Machine-learning estimates for materials that may not exist (not first-principles results)

Within ML-r²SCAN+U, Sc2MnNiRuO7 (No. 157) is found to have a hole effective mass mp* of 5.6 m_0.